Rough figures, taken from calculations and perturbed at random

Task: estimate the approximate HSE06 result for the first-neighbour pair formed by a vacancy left by a missing O atom and substitutional F on the O site in rhombohedral LaAlO3 (R-3c).
Answer: binding energy (positive if they attract) (F_O(+1) + v_O(+1) → F_O–v_O(+2)) -0.4 eV

Q: What does approximate HSE06 give for N on O's site next to a vacancy of O in A-type La2O3 (remark: a level of N_O–v_O may be missing)?
A: The complex binding energy for total charge +1 is -0.2 eV.

Q: What does approximate HSE06 give for the first-neighbour pair formed by Li at a site normally held by Ga and Cl at a site normally held by O in β-Ga2O3 (remark: the host may rearrange around Cl_O–Li_Ga(+2))?
A: The pair binding energy (Cl_O(+1) + Li_Ga(+1) → Cl_O–Li_Ga(+2)) is 0.57 eV.

Task: estimate the approximate HSE06 result for the C_O-Ta_Hf complex in HfZrO4 (Pc) (an ordered alloy) (remark: the host may rearrange around C_O(+4)).
Answer: pair binding energy for a Fermi level at mid-gap -0.01 eV

Task: estimate the approximate HSE06 result for Ge on the C site beside substitutional Be on the C sublattice in cubic diamond (C).
Answer: binding energy (positive if they attract) (Fermi level at the conduction band's bottom) -0.95 eV

Task: estimate the approximate HSE06 result for Ca on Zr's site next to Mg on Zr's site in monoclinic ZrO2 (remark: the host may rearrange around Ca_Zr–Mg_Zr(-1)).
Answer: binding energy (positive if they attract) (Ca_Zr(-1) + Mg_Zr(0) → Ca_Zr–Mg_Zr(-1)) 1.09 eV

Q: What does approximate HSE06 give for a vacant Ti site and the F_O substitutional defect on neighbouring sites in anatase TiO2 (remark: the host may rearrange around F_O–v_Ti(+2); the host may rearrange around v_Ti(0))?
A: The reaction energy gain for F_O(+1) + v_Ti(0) + h⁺ → F_O–v_Ti(+2) is 0.55 eV.

Task: estimate the approximate HSE06 result for the Y_Al-N_i complex in wurtzite AlN.
Answer: binding energy (positive if they attract) (Y_Al(+1) + N_i(+2) → Y_Al–N_i(+3)) 0.74 eV

Task: estimate the approximate HSE06 result for one Si atom in an interstitial position in the first coordination shell of P at a site normally held by Si in c-Si (remark: P_Si–Si_i(0) has rearranged away from the named sites).
Answer: binding energy, neutral complex from neutral partners 1.27 eV

Q: What does approximate HSE06 give for F on O's site next to P on Si's site in hafnon (HfSiO4)?
A: The neutral-state association energy is 4.17 eV.

Q: What does approximate HSE06 give for N at an O site paired with a vacant Al site in α-Al2O3 (remark: N_O–v_Al can rearrange into a lower defect; v_Al can rearrange into a lower defect)?
A: The fixed-charge binding energy (q = 0) is 3.39 eV.

Task: estimate the approximate HSE06 result for the F_O-Si_Hf complex in monoclinic HfO2 (remark: some electrons of Si_Hf(-2) may be the host's own).
Answer: pair binding energy (F_O(+1) + Si_Hf(-2) → F_O–Si_Hf(-1)) 0.35 eV

Task: estimate the approximate HSE06 result for a complex of N replacing an O atom and a vacancy on the O site in alpha-quartz SiO2 (P3221) (remark: N_O–v_O(0) has rearranged away from the named sites).
Answer: binding energy (positive if they attract) (N_O(0) + v_O(0) → N_O–v_O(0)) 1.73 eV

Q: What does approximate HSE06 give for P on N's site next to interstitial N in hexagonal GaN (remark: P_N–N_i(+5) has rearranged away from the named sites; P_N–N_i(+5) may not be converged; the host may rearrange around P_N–N_i(+5))?
A: The equilibrium binding energy at the valence band's top is 3.35 eV.

Task: estimate the approximate HSE06 result for N on S's site next to P on S's site in 2H-MoS2.
Answer: pair binding energy (N_S(0) + P_S(-1) + h⁺ → N_S–P_S(0)) 0.74 eV

Task: estimate the approximate HSE06 result for substitutional Nb on the W sublattice beside Cl in place of one S atom in 2H-WS2.
Answer: binding energy with the Fermi level at the conduction band's bottom 0.5 eV

Q: What does approximate HSE06 give for the Ga-on-As substitution and interstitial Li side by side in zinc-blende GaAs?
A: The binding energy of the neutral pair is 1.71 eV.

Task: estimate the approximate HSE06 result for a complex of one N atom in place of a host C atom and the O-on-C substitution at nearest-neighbour separation in 3C-SiC.
Answer: binding energy (positive if they attract) (N_C(+1) + O_C(+1) → N_C–O_C(+2)) -0.17 eV

Task: estimate the approximate HSE06 result for the Zn-on-Cu substitution next to a single Cu vacancy in Cu2O (Pn-3m).
Answer: binding energy of the complex formed via Zn_Cu(+1) + v_Cu(-1) → Zn_Cu–v_Cu(0) 1.94 eV

Task: estimate the approximate HSE06 result for substitutional C on the P site as a nearest neighbour of C at a site normally held by P in zinc-blende InP.
Answer: binding energy evaluated at the valence band's top 2.94 eV

Q: What does approximate HSE06 give for Al on Zn's site next to Mg on Zn's site in B4 ZnO?
A: The binding energy of the +1 complex is -0.38 eV.

Q: What does approximate HSE06 give for a complex of phosphorus on the silicon site and a zirconium vacancy in zircon (ZrSiO4) (remark: P_Si–v_Zr can rearrange into a lower defect; v_Zr(-4) may not be converged)?
A: The binding energy at E_F = mid-gap is 1.43 eV.

Task: estimate the approximate HSE06 result for Hf on In's site next to interstitial H in InGaZnO4 (P2/m) (an ordered alloy).
Answer: binding energy when E_F lies at the valence band's top -0.27 eV

Q: What does approximate HSE06 give for B substituting for Si paired with substitutional Ge on the Si site at nearest-neighbour distance in β-Si3N4?
A: The binding energy (Fermi level at the valence band's top) is -0.2 eV.

Q: What does approximate HSE06 give for Ga on Mg's site next to Ti on Mg's site in rock-salt MgO?
A: The charge-conserving binding energy for Ga_Mg(+1) + Ti_Mg(+1) → Ga_Mg–Ti_Mg(+2) is -0.19 eV.

Q: What does approximate HSE06 give for the 1NN complex of O substituting for N with one H atom in an interstitial position in cubic BN?
A: The binding energy (positive if they attract) (Fermi level at the valence band's top) is -0.84 eV.

Task: estimate the approximate HSE06 result for the nearest-neighbour configuration of an interstitial H atom and the Ag-on-Cd substitution in zinc-blende CdTe.
Answer: stabilization energy of the pair in Ag_Cd(-1) + H_i(+1) → Ag_Cd–H_i(0) 0.98 eV

Q: What does approximate HSE06 give for a single F atom replacing O and F at a site normally held by O on neighbouring sites in bixbyite Y2O3?
A: The binding energy of the pair in charge state -2 is 0 eV.

Task: estimate the approximate HSE06 result for zinc replacing a gallium atom paired with a gallium vacancy in zinc-blende GaSb.
Answer: binding energy (positive if they attract) (Zn_Ga(-1) + v_Ga(-2) → Zn_Ga–v_Ga(-3)) -0.46 eV